Estimated by a model fitted to DFT

Within surrogate r2SCAN+rVV10, a film of cubic HfRu(110) on cubic SrMg(100) is found to have a work of interfacial separation of 2.38 J/m².

Within surrogate r2SCAN+rVV10, a film of hexagonal Cr2AlC(10-10) on hexagonal WSe2(0001) (remark: this method failed a lab check: work of separation) is found to have a work of interfacial separation of 0.46 J/m².

Within surrogate r2SCAN+rVV10, a film of orthorhombic CoGe2(110) on hexagonal Hf2S(0001) is found to have a work of interfacial separation of 4.13 J/m².

Pm-3m ScPd3(111) on Cmcm Fe3Al2Si4(010) was studied in surrogate r2SCAN+rVV10, where its work of interfacial separation equals 3.38 J/m².

a film of cubic LiZn(100) on cubic ZrN(100) was studied in surrogate r2SCAN+rVV10, where its work of interfacial separation equals 1.68 J/m².

a film of rutile IrO2(101) on hexagonal Re(0001) was studied in surrogate r2SCAN+rVV10, where its work of interfacial separation equals 3.98 J/m².

Within surrogate r2SCAN+rVV10, a film of tetragonal HgCdTe2(001) [zincblende (100)] on cubic RbF(100) is found to have a work of interfacial separation of 0.24 J/m².

a film of tetragonal Nb3B2(111) on cubic HfB12(111) was studied in surrogate r2SCAN+rVV10, where its work of interfacial separation equals 5.71 J/m².

a film of α-MoGe2(001) on cubic BaF2(110) was studied in surrogate r2SCAN+rVV10 (remark: this method failed a lab check: work of separation), where its work of interfacial separation equals 0.68 J/m².

Within surrogate r2SCAN+rVV10, a film of orthorhombic Pd3Te2(010) on rhombohedral Zr3O(10-11) is found to have a work of interfacial separation of 3.38 J/m².

a film of cubic Ge(111) on cubic InP(111)B was studied in surrogate r2SCAN+rVV10, where its work of interfacial separation equals 1.82 J/m².

a film of orthorhombic Y4C5(110) on chalcopyrite CuBS2(110) was studied in surrogate r2SCAN+rVV10 (remark: this method failed a lab check: work of separation), where its work of interfacial separation equals 1.56 J/m².

Pnnm PtGe2(110) on P42/ncm AuI(001) was studied in surrogate r2SCAN+rVV10 (remark: this method failed a lab check: work of separation), where its work of interfacial separation equals 0.27 J/m².

Within surrogate r2SCAN+rVV10, a film of antifluorite K2S(110) on tetragonal K2UO4(001) is found to have a work of interfacial separation of 0.29 J/m².

a film of hexagonal ScTe(10-10) on rhombohedral RbSmS2(0001) was studied in surrogate r2SCAN+rVV10 (remark: this method failed a lab check: work of separation), where its work of interfacial separation equals 0.28 J/m².

Within surrogate r2SCAN+rVV10, a film of rhombohedral Ni3Se2(01-12) on hexagonal Cd(10-10) is found to have a work of interfacial separation of 1.09 J/m².

P63/mmc Ru(10-10) on Fdd2 PtF4(110) was studied in surrogate r2SCAN+rVV10 (remark: this method failed a lab check: work of separation), where its work of interfacial separation equals 2.35 J/m².

a film of hexagonal Co(10-11) on orthorhombic Pt2Ge3(100) was studied in surrogate r2SCAN+rVV10, where its work of interfacial separation equals 3.26 J/m².

Within surrogate r2SCAN+rVV10, Fm-3m YSe(100) on I4/m Ba2CaWO6(112) (remark: this method failed a lab check: work of separation) is found to have a work of interfacial separation of 1.29 J/m².

I4/mmm SrGa4(101) on Pbca PdS2(001) was studied in surrogate r2SCAN+rVV10 (remark: this method failed a lab check: work of separation), where its work of interfacial separation equals 0.94 J/m².

a film of tetragonal CuAl2(211) on cubic AuZn(110) was studied in surrogate r2SCAN+rVV10, where its work of interfacial separation equals 2.35 J/m².

Pmmn Ag3Sn(001) on I4/mmm HfH2(101) was studied in surrogate r2SCAN+rVV10, where its work of interfacial separation equals 1.72 J/m².

R-3m Th3N4(0001) on P-3m1 HfSe2(0001) was studied in surrogate r2SCAN+rVV10, where its work of interfacial separation equals 0.59 J/m².

a film of hexagonal Tm(10-11) on fcc Al(111) was studied in surrogate r2SCAN+rVV10, where its work of interfacial separation equals 2.52 J/m².

Fm-3m Cu(100) on P63/mmc BaAgSb(0001) was studied in surrogate r2SCAN+rVV10 (remark: this method failed a lab check: work of separation), where its work of interfacial separation equals 0.8 J/m².

P-3m1 Zr5Te6(11-20) on I222 Ag2BaSnS4(001) was studied in surrogate r2SCAN+rVV10 (remark: this method failed a lab check: work of separation), where its work of interfacial separation equals 1.67 J/m².

Within surrogate r2SCAN+rVV10, a film of tetragonal MnF2(101) on rhombohedral CaPtF6(01-12) is found to have a work of interfacial separation of 0.8 J/m².

Within surrogate r2SCAN+rVV10, the Pb(111)/N-terminated Ti3AlN(111) interface (remark: this method has passed no lab check, and failed one on pairs that react) is found to have a work of separation (WoS) of 1.26 J/m².

Within surrogate r2SCAN+rVV10, a film of fcc Rh(100) on tetragonal BiOI(001) (remark: this method failed a lab check: work of separation) is found to have a work of interfacial separation of 0.96 J/m².

a film of hexagonal Ti(0001) on hexagonal K3P(10-10) was studied in surrogate r2SCAN+rVV10 (remark: this method failed a lab check: work of separation), where its work of interfacial separation equals 1.05 J/m².

Fm-3m Au(110) on Fm-3m Ac(111) was studied in surrogate r2SCAN+rVV10, where its work of interfacial separation equals 3.17 J/m².

Within surrogate r2SCAN+rVV10, a film of hexagonal WB2(0001) on C15 LuIr2(110) is found to have a work of interfacial separation of 5.41 J/m².